tetragonal Cr4RhMn (P4/mmm, no. 123) | ML-r2SCAN | predicted band-gap energy: 0.0 eV
Al(111) on In2O3(11−20) (corundum structure) | ML-r2SCAN+rVV10 with HSE06 band edges | Ec − EF at the interface: -0.7 eV
cubic Rb6Mo2O9 (Fm-3m, no. 225) | ML-HSE06 | clamped-ion dielectric permittivity ε(∞): 2.5
monoclinic Ni(NH3)2Cl2 (C2/m, no. 12) | ML-r2SCAN+U+rVV10 | heat of formation: -0.6 eV/atom
Mg2Er deposited on AlN(000-1) | ML-r2SCAN with HSE06 band edges (remark: this method failed a lab check; 4f levels left out) | Ec − EF at the interface: 1.7 eV
In0.625Al0.375As0.3125P0.6875/AlP heterostructure on a (001) GaAs0.125P0.875 substrate | ML-HSE06+SOC (remark: this method failed a lab check) | valence band lineup (In0.625Al0.375As0.3125P0.6875 measured from AlP): 0.9 eV
tetragonal V7Si5As6S (P-4m2, no. 115) | ML-LDA | bulk elastic modulus: 171 GPa
Cu2RuO5 (P21/c) | ML-r2SCAN+rVV10 | modulus of rigidity (G): 43 GPa